{"compound": "Eu3AmMn6Cu3O20", "space_group": "Cmmm", "method": "ML-r2SCAN+U", "plasma frequency [eV]": 1.17}
{"compound": "Ca10Mg3InPd12", "space_group": "Imm2", "method": "ML-r2SCAN meta-GGA", "plasma frequency [eV]": 3.64}
{"compound": "CuAgAl", "space_group": "I4mm", "method": "ML-r2SCAN meta-GGA", "plasma frequency [eV]": 7.71}
{"compound": "CeSm3Ga3Ge2Ir3", "space_group": "I-4", "method": "ML-r2SCAN meta-GGA", "plasma frequency [eV]": 1.90}
{"compound": "Y6C3N2", "space_group": "C2/m", "method": "ML-r2SCAN+rVV10", "plasma frequency [eV]": 0.94}
{"compound": "Nb19Ge5", "space_group": "Pmmm", "method": "ML-r2SCAN meta-GGA", "plasma frequency [eV]": 2.58}
{"compound": "Sr2CaSmMg8", "space_group": "F-43m", "method": "ML-r2SCAN meta-GGA", "plasma frequency [eV]": 3.53}
{"compound": "Fe2Al", "space_group": "C2/m", "method": "ML-r2SCAN meta-GGA", "plasma frequency [eV]": 5.33}
{"compound": "RbTi3Te5", "space_group": "P6/mmm", "method": "ML-r2SCAN+rVV10", "plasma frequency [eV]": 1.70}
{"compound": "Ba6NaLiSi46", "space_group": "R3m", "method": "ML-r2SCAN meta-GGA", "plasma frequency [eV]": 2.27}
{"compound": "LiBi3O8", "space_group": "Fmm2", "method": "ML-r2SCAN meta-GGA", "plasma frequency [eV]": 0.90}
{"compound": "Mg3AuAl3Si2", "space_group": "P-62m", "method": "ML-r2SCAN meta-GGA", "plasma frequency [eV]": 3.75}
{"compound": "MgIn4SnS8", "space_group": "R3m", "method": "ML-r2SCAN+rVV10", "plasma frequency [eV]": 1.69}
{"compound": "Nb2VAu2", "space_group": "I4/mmm", "method": "ML-r2SCAN meta-GGA", "plasma frequency [eV]": 3.88}
{"compound": "CuSb", "space_group": "Cmcm", "method": "ML-r2SCAN meta-GGA", "plasma frequency [eV]": 7.29}
{"compound": "FeCo2Ni", "space_group": "I-4m2", "method": "ML-r2SCAN meta-GGA", "plasma frequency [eV]": 6.90}
{"compound": "AuSn8", "space_group": "I4/mmm", "method": "ML-r2SCAN meta-GGA", "plasma frequency [eV]": 8.03}
{"compound": "U6Ni", "space_group": "I4/mcm", "method": "ML-r2SCAN meta-GGA", "plasma frequency [eV]": 2.55}
{"compound": "Zr3Ni5", "space_group": "Cmcm", "method": "ML-r2SCAN meta-GGA", "plasma frequency [eV]": 2.76}
{"compound": "BaZr4In2", "space_group": "I4/mmm", "method": "ML-r2SCAN meta-GGA", "plasma frequency [eV]": 2.90}
{"compound": "La4Y18ScTi", "space_group": "P63/mmc", "method": "ML-r2SCAN+rVV10", "plasma frequency [eV]": 1.50}
{"compound": "LaNiGe2", "space_group": "Cmcm", "method": "ML-r2SCAN meta-GGA", "plasma frequency [eV]": 4.18}
{"compound": "ordered HgSe0.25S0.75", "space_group": "P-43m", "method": "ML-r2SCAN+rVV10", "plasma frequency [eV]": 0.71}
{"compound": "SrAu2Zn9", "space_group": "I41/amd", "method": "ML-r2SCAN meta-GGA", "plasma frequency [eV]": 3.87}
{"compound": "FeNi3Pd2", "space_group": "C2/m", "method": "ML-r2SCAN meta-GGA", "plasma frequency [eV]": 5.52}
{"compound": "Mn3Cr9Te16", "space_group": "R3m", "method": "ML-r2SCAN meta-GGA", "plasma frequency [eV]": 1.07}
{"compound": "V12Rh3Ga", "space_group": "Pmmm", "method": "ML-r2SCAN meta-GGA", "plasma frequency [eV]": 2.60}
{"compound": "CoNi7Ir15Ru6Pt2", "space_group": "R-3m", "method": "ML-r2SCAN meta-GGA", "plasma frequency [eV]": 4.55}
{"compound": "Hf2Au6Ga", "space_group": "C2/m", "method": "ML-r2SCAN meta-GGA", "Drude plasma frequency calculated with r2SCAN [eV]": 3.85}
{"compound": "CsNi3As4P2Ru6", "space_group": "P-6m2", "method": "ML-r2SCAN meta-GGA", "plasma frequency [eV]": 3.01}
{"compound": "Sc3TiFeNi4Bi3", "space_group": "P-3m1", "method": "ML-r2SCAN, from the Fermi surface", "average plasma frequency [eV]": 1.66}
{"compound": "In3SnC2", "space_group": "P2/m", "method": "ML-r2SCAN meta-GGA", "Drude plasma frequency calculated with r2SCAN [eV]": 5.42}